{"compound": "trigonal Au1 La1 Si2", "space_group": "P-3m1, trigonal", "method": "ML-r2SCAN", "resistivity scaling figure of merit ρλ for the best axis [×10⁻¹⁶ Ω m²]": 23.4}
{"compound": "tetragonal Nb2 W1 Zr1", "space_group": "P4/mmm, tetragonal", "method": "ML-r2SCAN", "resistivity scaling figure of merit ρλ for the best axis [×10⁻¹⁶ Ω m²]": 5.48}
{"compound": "monoclinic Ca2 Ga5", "space_group": "C2/m, monoclinic", "method": "ML-r2SCAN", "resistivity scaling figure of merit ρλ for the best axis [×10⁻¹⁶ Ω m²]": 17.6}
{"compound": "IrAgIn4", "space_group": "I4/mcm", "method": "ML-r2SCAN", "resistivity scaling figure of merit ρλ for the best axis [×10⁻¹⁶ Ω m²]": 14.3}
{"compound": "SiSnO", "space_group": "P4/nmm", "method": "ML-r2SCAN", "resistivity scaling figure of merit ρλ for the best axis [×10⁻¹⁶ Ω m²]": 13.4}
{"compound": "monoclinic Al7 B8 Cu1 La2", "space_group": "C2, monoclinic", "method": "ML-r2SCAN", "resistivity scaling figure of merit ρλ for the best axis [×10⁻¹⁶ Ω m²]": 18.3}
{"compound": "tetragonal As5 Fe1 Ti10", "space_group": "I422, tetragonal", "method": "ML-r2SCAN", "resistivity scaling figure of merit ρλ for the best axis [×10⁻¹⁶ Ω m²]": 15.2}
{"compound": "monoclinic Au3 Pt4 V1", "space_group": "C2/m, monoclinic", "method": "ML-r2SCAN", "resistivity scaling figure of merit ρλ for the best axis [×10⁻¹⁶ Ω m²]": 11.0}
{"compound": "tetragonal Au7 Ba2 Sr1", "space_group": "P-4m2, tetragonal", "method": "ML-r2SCAN", "resistivity scaling figure of merit ρλ for the best axis [×10⁻¹⁶ Ω m²]": 21.9}
{"compound": "monoclinic Au6 Sr1 Y1 Zn6", "space_group": "P2₁/m, monoclinic", "method": "ML-r2SCAN", "resistivity scaling figure of merit ρλ for the best axis [×10⁻¹⁶ Ω m²]": 12.2}
{"compound": "Pd8Y2Zn", "space_group": "C2/m", "method": "ML-r2SCAN", "resistivity scaling figure of merit ρλ for the best axis [×10⁻¹⁶ Ω m²]": 17.5}
{"compound": "Sr5Y9Mn6Pd5", "space_group": "I4/mmm", "method": "ML-r2SCAN+rVV10", "resistivity scaling figure of merit ρλ for the best axis [×10⁻¹⁶ Ω m²]": 29.5}
{"compound": "orthorhombic Ni3 Ta1 Zn2", "space_group": "Cmmm, orthorhombic", "method": "ML-r2SCAN", "resistivity scaling figure of merit ρλ for the best axis [×10⁻¹⁶ Ω m²]": 9.6}
{"compound": "Ba2PtSb3", "space_group": "Fmmm", "method": "ML-r2SCAN+rVV10", "resistivity scaling figure of merit ρλ for the best axis [×10⁻¹⁶ Ω m²]": 25.6}
{"compound": "monoclinic Hf6 Rh1 Te2", "space_group": "C2/m, monoclinic", "method": "ML-r2SCAN", "resistivity scaling figure of merit ρλ for the best axis [×10⁻¹⁶ Ω m²]": 9.4}
{"compound": "tetragonal Ag1 Au3 Y2", "space_group": "P4mm, tetragonal", "method": "ML-r2SCAN", "resistivity scaling figure of merit ρλ for the best axis [×10⁻¹⁶ Ω m²]": 16.4}
{"compound": "rhombohedral Pd4 Sc1 Y1 Zn2", "space_group": "R-3m, rhombohedral", "method": "ML-r2SCAN", "resistivity scaling figure of merit ρλ for the best axis [×10⁻¹⁶ Ω m²]": 9.7}
{"compound": "orthorhombic La11 Pd4 Zn9", "space_group": "Cmmm, orthorhombic", "method": "ML-r2SCAN", "resistivity scaling figure of merit ρλ for the best axis [×10⁻¹⁶ Ω m²]": 15.5}
{"compound": "monoclinic Ca4 Ir2 Rh3", "space_group": "C2/m, monoclinic", "method": "ML-r2SCAN", "resistivity scaling figure of merit ρλ for the best axis [×10⁻¹⁶ Ω m²]": 11.9}
{"compound": "tetragonal Ru2 Sb2 Sr1", "space_group": "I4/mmm, tetragonal", "method": "ML-r2SCAN", "resistivity scaling figure of merit ρλ for the best axis [×10⁻¹⁶ Ω m²]": 18.2}
{"compound": "monoclinic Au2 C4 Ir1 Rh1", "space_group": "P2/m, monoclinic", "method": "ML-r2SCAN", "resistivity scaling figure of merit ρλ for the best axis [×10⁻¹⁶ Ω m²]": 16.8}
{"compound": "hexagonal Ca3 Sn1", "space_group": "P6₃/mmc, hexagonal", "method": "ML-r2SCAN", "resistivity scaling figure of merit ρλ for the best axis [×10⁻¹⁶ Ω m²]": 37.1}
{"compound": "TaW4Mo", "space_group": "P-3m1", "method": "ML-r2SCAN", "resistivity scaling figure of merit ρλ for the best axis [×10⁻¹⁶ Ω m²]": 9.9}
{"compound": "Ca2TiSe3S", "space_group": "Immm", "method": "ML-r2SCAN+rVV10", "resistivity scaling figure of merit ρλ for the best axis [×10⁻¹⁶ Ω m²]": 297}
{"compound": "trigonal As1 Te2 Ti2", "space_group": "P-31m, trigonal", "method": "ML-r2SCAN+rVV10", "resistivity scaling figure of merit ρλ for the best axis [×10⁻¹⁶ Ω m²]": 17.7}
{"compound": "tetragonal Ag2 Hf1", "space_group": "I4/mmm, tetragonal", "method": "ML-r2SCAN", "resistivity scaling figure of merit ρλ for the best axis [×10⁻¹⁶ Ω m²]": 20.8}
{"compound": "monoclinic Ag1 Au1 Cu2 Pd1", "space_group": "C2/m, monoclinic", "method": "ML-r2SCAN", "resistivity scaling figure of merit ρλ for the best axis [×10⁻¹⁶ Ω m²]": 9.6}
{"compound": "tetragonal Ag4 Au3 Cu1 Sr2", "space_group": "P-4m2, tetragonal", "method": "ML-r2SCAN", "resistivity scaling figure of merit ρλ for the best axis [×10⁻¹⁶ Ω m²]": 15.0}
{"compound": "hexagonal Cu1 Fe3 Mo2", "space_group": "P6₃/mmc, hexagonal", "method": "ML-r2SCAN", "resistivity scaling figure of merit ρλ for the best axis [×10⁻¹⁶ Ω m²]": 14.4}
{"compound": "orthorhombic Al2 Ca1 La2", "space_group": "Cmcm, orthorhombic", "method": "ML-r2SCAN", "resistivity scaling figure of merit ρλ for the best axis [×10⁻¹⁶ Ω m²]": 21.7}
{"compound": "tetragonal Pa2 Rh5 Si2 Sn1", "space_group": "P4/mbm, tetragonal", "method": "ML-r2SCAN", "resistivity scaling figure of merit ρλ for the best axis [×10⁻¹⁶ Ω m²]": 9.6}
{"compound": "monoclinic Ir1 Ni1 Ti1 V1", "space_group": "Cm, monoclinic", "method": "ML-r2SCAN", "resistivity scaling figure of merit ρλ for the best axis [×10⁻¹⁶ Ω m²]": 16.3}